{"compound": "Sn₁₅.₃Zn₁₃.₆Mg₁₃.₆O₅₇.₆ glass", "method": "ML-r²SCAN+rVV10", "remark": "a learned potential made the glass", "energy of formation from the elements [eV/atom]": -2.0}